Surrogate-model predictions

{"formula": "4H-SiC", "sg": "P6₃mc", "case": "Hᵢ-Ge_Si complex", "xc": "ML-HSE06", "remark": "shallow levels aren't counted", "(1+/1-) thermodynamic transition level above the valence band edge [eV]": 1.85}
{"formula": "monoclinic ZrO2", "sg": "P21/c", "case": "N on O's site next to W on Zr's site", "xc": "ML-HSE06", "remark": "shallow levels aren't counted", "(1+/0) thermodynamic transition level above the valence band edge [eV]": 3.46}
{"formula": "C", "sg": "Fd-3m", "case": "As on C's site next to interstitial Cu", "xc": "estimated HSE06", "remark": "shallow levels aren't counted", "(1+/0) thermodynamic transition level above the valence band edge [eV]": 2.68}
{"formula": "wurtzite ZnO", "sg": "P63mc", "case": "As on O's site next to P on O's site", "xc": "surrogate HSE06", "remark": "shallow levels aren't counted", "(3+/2+) thermodynamic transition level above the valence band edge [eV]": 0.21}
{"formula": "monoclinic HfO2", "sg": "P21/c", "case": "Te on O's site next to a vacancy of O", "xc": "ML-HSE06", "remark": "shallow levels aren't counted", "(8+/6+) thermodynamic transition level above the valence band edge [eV]": 0.45}
{"formula": "rutile TiO₂", "sg": "P4₂/mnm", "case": "Cuᵢ-Se_O complex", "xc": "ML-estimated HSE06", "remark": "shallow levels aren't counted", "(1+/0) thermodynamic transition level above the valence band edge [eV]": 3.18}
{"formula": "β-Si₃N₄", "sg": "P6₃/m", "case": "Y_Si-Na_Si complex", "xc": "ML-predicted HSE06", "remark": "shallow levels aren't counted", "(2+/1+) thermodynamic transition level above the valence band edge [eV]": 0.05}
{"formula": "wurtzite AlN", "sg": "P6₃mc", "case": "Se_N-S_N complex", "xc": "estimated HSE06", "remark": "shallow levels aren't counted", "(2+/1+) thermodynamic transition level above the valence band edge [eV]": 4.75}